Compound	Symmetry	System	Theory	Filled surface-state level above Ev [eV]
(001) RhCa2F7 surface	P2_1/c	-	ML-r2SCAN	0.297
(101) Ca2CdO4 surface	I4_1/a	-	ML-r2SCAN	0.421
(100) WZrNd2O8 surface	Cmmm	-	ML-r2SCAN	0.263
(001) CoCa2Ge2O7 surface	P-42_1m	-	ML-r2SCAN+U	0.176
(010) NbRbB2O6 surface	Cmc2_1	-	ML-r2SCAN	0.167
(100) AlAgSiO4 surface	I-4	-	ML-r2SCAN	0.70
(110) Na2NbO6Sb surface	C2/c	-	ML-r2SCAN	0.487
(110) TaUKO6 surface	Imma	-	ML-r2SCAN	0.549
(101) BaRbAsS4 surface	Pnma	-	ML-r2SCAN+rVV10	0.374
(10-10) K3ScP2O8 surface	P-3m1	-	ML-r2SCAN+rVV10	0.374
(221) BaNa2F6 surface	Fm-3m	-	ML-r2SCAN	0.209
(001) TaCa6Ge3N9 surface	C2/m	-	ML-r2SCAN	0.201
YLuO3	R-3	(10-11) surface	ML-r2SCAN	0.545
(10-14) NZP-type RbZr2As3O12 surface	-	-	ML-r2SCAN	0.84
(102) AcBa2I7 surface	P2_1/c	-	ML-r2SCAN+rVV10	0.207
Ti3FeCo2O9	Pnma	(121) surface	ML-r2SCAN+U	0.244
(01-12) InLa3O6 surface	R-3	-	ML-r2SCAN	0.427
(010) NiCaP2O7 surface	P-1	-	ML-r2SCAN+U	0.413
(011) Ra3Ge2B6O16 surface	P-1	-	ML-r2SCAN	0.420
(110) Rb2LiCoC6N6 surface	Fm-3m	-	ML-r2SCAN	0.508
(10-10) ZrRb2F6 surface	P-3m1	-	ML-r2SCAN	0.133
(100) Tb2Ba3O6 surface	P4_2/mnm	-	ML-r2SCAN	0.200
(01-12) NiV2LaO7 surface	R3	-	ML-r2SCAN	0.214
(11-1) CaZn2As2O8 surface	P-1	-	ML-r2SCAN	0.424
(11-20) hexagonal MnRb2F6 surface	-	-	ML-r2SCAN+U	0.395
(001) C11H9NO2 surface	P-1	-	ML-r2SCAN	0.156
NdPaO4	I41/amd	(102) surface	ML-r2SCAN	0.229
(110) Mn2ZrO6 surface	C2/c	-	ML-r2SCAN	0.304
Mg2P2O7	Pnma	(001) surface	ML-r2SCAN	0.74
(110) InLa3S6 surface	Cmc2_1	-	ML-r2SCAN+rVV10	0.485
(01-1) V3Cd2O8 surface	P-1	-	ML-r2SCAN+U	0.243
SrAl4O7	Pmn21	(010) surface	ML-r2SCAN	1.42